A fitted model's guesses for possibly hypothetical materials (not calculations).

According to ML-r²SCAN+rVV10, VSb₂Se₇ (space group C2/m) has a density of states at the Fermi level of 0.241 per eV per atom.